1. amorphous SiO2/HfO2 with an oxide layer of 75% C and 25% La: ML-DFT-r2SCAN (remark: a learned potential made the glass; this method failed a lab check; the HfO2 is largely crystalline) gate threshold voltage shift -0.66 V
2. amorphous SiO2/HfO2 with an oxide layer of 50% Gd and 50% Sr: ML-DFT-r2SCAN (remark: a learned potential made the glass; this method failed a lab check; the HfO2 is largely crystalline) gate threshold voltage shift -0.86 V
3. amorphous SiO2/HfO2 with a mixed-oxide dipole layer (50% Mo, 50% Tl, 10.9×10¹⁴ cations/cm²): ML-DFT-r2SCAN (remark: a learned potential made the glass; this method failed a lab check; the HfO2 is largely crystalline) gate threshold voltage shift -0.78 V
4. a-SiO2/(Dy,Ta)O_x/a-HfO2 (Dy:Ta = 75:25 in the interlayer): ML-DFT-r2SCAN (remark: a learned potential made the glass; this method failed a lab check; the HfO2 is largely crystalline) gate threshold voltage shift -0.27 V
5. amorphous SiO2/HfO2 with a mixed-oxide dipole layer (50% V, 50% Nb, 3.6×10¹⁴ cations/cm²): ML-DFT-r2SCAN (remark: a learned potential made the glass; this method failed a lab check; the HfO2 is largely crystalline) gate threshold voltage shift -0.27 V
6. amorphous SiO2/HfO2 with an oxide layer of 75% Ce and 25% Gd: ML-DFT-r2SCAN (remark: a learned potential made the glass; this method failed a lab check; the HfO2 is largely crystalline) gate threshold voltage shift -0.48 V
7. a-SiO2/(Ba,Ti)O_x/a-HfO2 (Ba:Ti = 50:50 in the interlayer): ML-DFT-r2SCAN (remark: a learned potential made the glass; this method failed a lab check; the HfO2 is largely crystalline) gate threshold voltage shift -0.78 V
8. a-SiO2/(Lu,La)O_x/a-HfO2 (Lu:La = 75:25 in the interlayer): ML-DFT-r2SCAN (remark: a learned potential made the glass; this method failed a lab check; the HfO2 is largely crystalline) gate threshold voltage shift -0.35 V
9. amorphous SiO2/HfO2 with a mixed-oxide dipole layer (50% Dy, 50% Yb, 3.6×10¹⁴ cations/cm²): ML-DFT-r2SCAN (remark: a learned potential made the glass; this method failed a lab check; the HfO2 is largely crystalline) gate threshold voltage shift -0.34 V
10. a-SiO2/(In,Po)O_x/a-HfO2 (In:Po = 75:25 in the interlayer): ML-DFT-r2SCAN (remark: a learned potential made the glass; this method failed a lab check; the HfO2 is largely crystalline) gate threshold voltage shift -0.44 V
11. amorphous SiO2/HfO2 interface with 10.9×10¹⁴ thulium atoms per cm² added as an oxide layer: ML-DFT-r2SCAN (remark: a learned potential made the glass; this method failed a lab check; the HfO2 is largely crystalline) gate threshold voltage shift -0.24 V
12. amorphous SiO2/HfO2 with a mixed-oxide dipole layer (50% Ga, 50% Ag, 3.6×10¹⁴ cations/cm²): ML-DFT-r2SCAN (remark: a learned potential made the glass; this method failed a lab check; the HfO2 is largely crystalline) gate threshold voltage shift -0.62 V